Rough figures, taken from calculations and perturbed at random.

Here the interfacial segregation energy relative to bulk Al0.5Ga0.5As for substitutional C on the As site at the Al0.5Ga0.5As/GaAs(001) interface (1.56 × 10¹⁴ atoms per square centimeter) is given by approximate HSE06 as about -0.04 eV.
Method: approximate HSE06; property: interfacial segregation energy relative to bulk Si0.75Ge0.25; structure: interstitial Cl at the Si/Si0.75Ge0.25(001) interface (1.66 × 10¹⁴ atoms per square centimeter) (remark: the alloy is an ordered stand-in); value: -0.07 eV.
The interfacial segregation energy relative to bulk In0.5Ga0.5P that approximate r²SCAN assigns to Cd in place of Al, Ga or In at the interface of In0.5Al0.5P on In0.5Ga0.5P(001) (1.55×10¹⁴ per cm²) is 0.01 eV.
The short answer is that the approximate r²SCAN segregation energy relative to bulk silicon for the Si-on-Si0.75Ge0.25(001) heterojunction with Tl incorporated on an interfacial Ge or Si lattice site (1.66 × 10¹⁴ atoms per square centimeter) (remark: the alloy is an ordered stand-in) is -0.11 eV.
Approximate r²SCAN segregation energy relative to bulk silicon for the fluorine interstitial defect at the interface formed by GaP on the (001) face of silicon (1.69 × 10¹⁴ atoms per square centimeter): about -0.5 eV.
Within the approximate HSE06 approximation, the interfacial segregation energy relative to bulk Al0.25Ga0.75As for Mn in place of Al or Ga at the interface of Al0.25Ga0.75As on GaAs(001) (1.56×10¹⁴ per cm²) takes the value about 0.06 eV.
Using approximate HSE06, we find that the segregation energy relative to bulk germanium for Si0.5Ge0.5 on Ge(001) with a substitutional Sn impurity (Ge or Si site) at the interface (1.55 × 10¹⁴ atoms per square centimeter) (remark: the alloy is an ordered stand-in) is -0.1 eV.
With exchange and correlation described by approximate r²SCAN, the interfacial segregation energy relative to bulk GaN for substitutional P on the N site at the AlN/GaN(0001) interface (0.71 × 10¹⁴ atoms per square centimeter) is 0.1 eV.
Q: What is the approximate HSE06 interfacial segregation energy relative to bulk In0.5Ga0.5As for S replacing As or P at the interface of In0.5Ga0.5As grown on InP(001) (1.43 × 10¹⁴ atoms per square centimeter)? A: about -0.1 eV.
For substitutional Bi on the N site at the AlN/GaN(0001) interface (2.85 × 10¹⁴ atoms per square centimeter), the approximate HSE06 interfacial segregation energy relative to bulk GaN is about 0.03 eV.
Approximate HSE06 predicts the segregation energy relative to bulk germanium for interstitial Cu at the Ge/Si0.25Ge0.75(001) interface (1.59 × 10¹⁴ atoms per square centimeter) (remark: another sort of site lies lower; the alloy is an ordered stand-in) to be -0.13 eV.
